Estimates for ideal, clean interfaces

| formula | method | remark | work of separation [J/m^2] |
|---|---|---|---|
| ferroelectric orthorhombic HfO₂(100) covered by cubic TaN(100) | ML-estimated r2SCAN+rVV10 | this method failed a lab check: work of separation | 2.33 |
| Mg(0001) covered by Nb₃Au(111) | ML-estimated r2SCAN+rVV10 | - | 2.23 |
| cubic CdSe(110) covered by LaOBr(001) | ML-estimated r2SCAN+rVV10 | - | 0.31 |
| BaMg₂Bi₂(0001) covered by TiTe₂(0001) | ML-estimated r2SCAN+rVV10 | this method failed a lab check: work of separation | 0.44 |